a-SiO2/a-HfO2 interface with Mg–Tc oxide interlayer (cation ratio 75:25) by ML-r²SCAN (remark: a learned potential made the glass; this method failed a lab check; the HfO2 is largely crystalline) → Vth shift -0.33 V
In0.625Al0.375As0.375P0.625/In0.4375Ga0.5625As0.9375P0.0625 heterostructure on In0.875Al0.125P(001) by ML-HSE06 with spin–orbit coupling (remark: this method failed a lab check) → valence band discontinuity ΔEv (positive if higher in the first layer) -0.4 eV
InP(100) [F-43m]/FeF2(001) [P4_2/mnm] heterojunction by ML-r2SCAN+rVV10 with HSE06 band edges → valence band discontinuity ΔEv (positive if higher in the film) 0.5 eV
NaMoPO4Cl2 (space group P2_12_12_1) by ML-r2SCAN+U → predicted E_gap 1.8 eV
GaCuSeS (space group I2_12_12_1), substitutional Al impurity at the Ga site (Al_{Ga}) by ML-r2SCAN with HSE06 band edges (remark: further charges may be stable) → (+/0) charge transition level above the VBM 0.0 eV
GeTeSe (space group I212121) by ML-r2SCAN+rVV10 → E_form -0.1 eV atom⁻¹
Ag3SbS4 (space group C2) by ML-HSE06 → ε∞ 6.9
S in Cu at 650 K by ML-r²SCAN → grain-boundary segregation free energy ΔG_seg -1.0 eV
amorphous Ba44Ta39Si17 oxynitride with 31% N by ML-r2SCAN+rVV10 (remark: a learned potential made the glass) → density (d) 6.3 g cm⁻³
Zr4As5 (space group P-3m1) by ML-r²SCAN → E_form -1.1 eV atom⁻¹
Sr4GeO5 (space group I4), at T = 300 K by ML-r2SCAN+rVV10 → lattice thermal conductivity without isotope scattering 1.9 W m⁻¹ K⁻¹
Ti6CuC (space group R-3), (01-12) surface by ML-r²SCAN → surface energy 2.0 J m⁻²